Values estimated by a neural network for possibly hypothetical materials

crystal, space group, theory, result
Rb2Mn(IO3)6, R-3, ML-r2SCAN shifted to the HSE06 gap, RI at 589 nm (along c) 2.00
Sc2Ru5SiH2, P4/mbm, ML-DFT-r2SCAN, avg. Im ε_inter for λ from 800 to 2500 nm 29.5